# Values estimated by a neural network for real and hypothetical materials

We ran ML-DFT-r2SCAN on hexagonal Ag24Sn3GeBi4 [P-6m2] and found that its interband ε2 (1 eV) is 50.2.

We ran ML-r2SCAN+rVV10 on orthorhombic Y2NbAs [Amm2] and found that its interband ε2 (1 eV) is 26.4.

When HfZr2RhPd2Al3 [Amm2] is calculated with ML-DFT-r2SCAN, the interband ε2 (1 eV) is 25.5.

When tetragonal CaCu2MgO [P4/mmm] is calculated with ML-DFT-r2SCAN, the interband ε2 (1 eV) is 11.9.

We ran ML-DFT-r2SCAN on orthorhombic Ba2In3Ga2 [Cmcm] and found that its interband ε2 (1 eV) is 30.3.

We ran ML-DFT-r2SCAN on tetragonal Pt2Rh4InZn [P4/mmm] and found that its interband ε2 (1 eV) is 57.

We ran ML-DFT-r2SCAN on trigonal ZrAu3Zn2 [P-3m1] and found that its interband ε2 (1 eV) is 45.0.

When tetragonal BaSrCd2PtAu [I4/mmm] is calculated with ML-DFT-r2SCAN, the interband ε2 (1 eV) is 24.7.